# Predictions of a model fitted to DFT for real and hypothetical materials (not simulated directly)

Calculations on the point defect Yb_Ge in Ge₇Si₉ (Pm) with ML-r²SCAN with HSE06 band edges (remark: further charges may be stable) yield a transition level above valence band (0/-1) of 0.34 eV.
Calculations on the point defect Mn_Sc in ScZn₃N₃ (P6₃/mmc) with ML-HSE06 (remark: further charges may be stable) yield a transition level above valence band (0/-1) of 0.70 eV.
With ML-DD-RSH-CAM, we obtain for Mg on Tm's site in TmAgSe2 (P212121) (remark: further charges may be stable; 4f levels left out) a transition level above valence band (0/-1) of 0.03 eV.
With ML-HSE06, we obtain for Si vacancy in CaSi4O9 (C2) (remark: further charges may be stable) a transition level above valence band (0/-1) of 2.50 eV.